Properties predicted by machine learning for possibly hypothetical materials (not simulated directly):

When potassium sodium gold oxide (KNa2AuO2) (space group Pnnm, no. 58) (300 K) is calculated with ML-r2SCAN meta-GGA, the isotopically pure lattice thermal conductivity is 2.0 W/(m K). When Fm-3m Pt(111) on I-42m Ag2BaGeS4(110) is calculated with ML-r²SCAN+rVV10 with HSE06 band edges (remark: this method failed a lab check), the electron barrier is 1.2 eV. When AgCu2TeS (space group P21/m) is calculated with ML-r2SCAN meta-GGA, the plasma frequency is 3.0 eV. We ran ML-r²SCAN+rVV10 on Ba4As2O (space group Cmce) and found that its shear modulus is 20 GPa. We ran ML-r2SCAN meta-GGA on Sr3Al(BO3)3 (space group R-3) (at 300 K) and found that its isotopically pure lattice thermal conductivity is 4 W/(m K). We ran ML-r²SCAN+rVV10 on Sb(0001) on NbSi2(11−21) (C40 structure) (remark: this method failed a lab check) and found that its work of separation is 1.1 J/m². We ran ML-r2SCAN meta-GGA on CaLaAgS3 (space group P21/c) and found that its shear modulus is 29 GPa. We ran ML-r²SCAN+rVV10 on the TiO2(001) (anatase type)/Cu(111) interface (remark: this method failed a lab check) and found that its work of separation is 1.0 J/m².